| crystal | method | electron barrier [eV] |
|---|---|---|
| Cu(111) on YF3(111) (β-YF3 structure) | ML-r2SCAN+rVV10 with HSE06 band edges | 4.29 |